| Formula | Symmetry | Theory | Re(ε) at 633 nm |
|---|---|---|---|
| LaGdZn₃Ni₄Ge₃ | P3m1 | ML-DFT-r2SCAN | -0.1 |
| Sc₃NiGa₂Al₃ | I4/mmm | ML-DFT-r2SCAN | 2.0 |
| TaHfAs₃ | Cmcm | ML-DFT-r2SCAN | 9.2 |
| Sr₈PtCu₂ | C2/m | ML-DFT-r2SCAN | -7.3 |
| La₆Ag₂Ir₃Au₁₅ | Pnma | ML-DFT-r2SCAN | -2.1 |
| La3Fe2Cu6Ge5 | I4mm | ML-DFT-r2SCAN | 0.8 |
| NbMnFeCo | P-4 | ML-DFT-r2SCAN | 8.2 |
| Be₆In₅Sb | P2/m | ML-DFT-r2SCAN | -24.4 |